Values estimated by a neural network for materials that may not exist (not first-principles results).

When InAl3Se4 (P63mc) is calculated with ML-r2SCAN+rVV10 and r2SCAN, the absolute infrared intensity of the most intense band is 894 km/mol. When Al2BiAs (I-42d, #122) is calculated with ML-r2SCAN+rVV10 and r2SCAN, the absolute infrared intensity of the most intense band is 554 km/mol.